Estimates, from a fitted model

Columns: ML-estimated fundamental gap [eV]; ML-estimated volume per atom [Å³]; ML-estimated linear thermal expansion coefficient [10⁻⁶/K]
Al0.07Zn0.93S (P6_3mc, no. 186) | 3.6, 19.8, 7.1
BaCu0.97Co0.03F4 | 3.3, 14.4, 16.7
Sn2MoO5 (P21/c) | 2.3, 15.7, 15.5
K0.2Cs0.8Cl | 7.9, 36, 45.1
Li1.69Ag0.31ZnOS4 | 2.6, 18.9, 15.8
PbZrK2O4 | 3.4, 17.3, 15.3
GaKSb2O7 (P-1, no. 2) | 3.7, 14.0, 8.6
NaSiB3O7 | 7.4, 10.3, 12.7